Estimates for ideal, clean interfaces

Q: What does ML-estimated r²SCAN+rVV10 give for the Os(0001)/AuSn(10-11) interface?
A: The work of separation is 3 J/m².

Task: estimate the ML-estimated r²SCAN+rVV10 result for the Ni3Sn4(20-1)/Pr2O2S(0001) interface (remark: this method failed a lab check: work of separation).
Answer: work of separation 0.9 J/m²